Values estimated by a neural network for real and hypothetical materials:

At the ML-r²SCAN level, Na2TlRhO4 in P2/m (at 300 K) shows an isotope-pure lattice thermal conductivity (LTC) of 7.1 W/mK.
At the ML-r²SCAN and r²SCAN+rVV10 level, BaAl₂S₄ in I422 shows an ε_inf of 4.11.
According to ML-r²SCAN, Bi₂AlTe₃ in P-3m1 (remark: without LO-TO splitting) has a highest phonon wavenumber at q = 0 (without LO–TO splitting) of 301 1/cm.
According to ML-GW (G0W0@r²SCAN), BeCd2Se2S in Cmc21 has a predicted band-gap energy of 2.90 eV.
According to ML-r²SCAN+rVV10, (In₂O₃)₀.₅₅(Ta₂O₅)₀.₂₇(Al₂O₃)₀.₁₈ glass (remark: a learned potential made the glass) has a density of 6.82 g cm⁻³.
At the ML-r²SCAN level, InYO₃ in Pnma shows a r2SCAN electronic dielectric constant of 4.27.
According to ML-r²SCAN, Ac(SeO₄)Cl in C2/m has a valence-band hole effective mass of 2.30 m_0.
According to ML-r²SCAN+rVV10, zinc-blende ZnTe(100) on an orthorhombic Bi₂SiO₅(110) substrate, coincidence cell 2 (remark: this method failed a lab check) has an ideal work of separation of 0.82 J/m².